Approximate values from a learned model for real and hypothetical materials (not first-principles results).

| crystal | space group | method | remark | result |
|---|---|---|---|---|
| Ba$_{4}$TiFeWSbS$_{12}$ | No. 14 | ML-r2SCAN meta-GGA | - | predicted band gap 0.2 eV |
| 2L-RuOCl$_{2}$ | - | ML-r2SCAN+rVV10 | this method failed a lab check | reversible work of separation per unit interface area 0.27 J/m2 |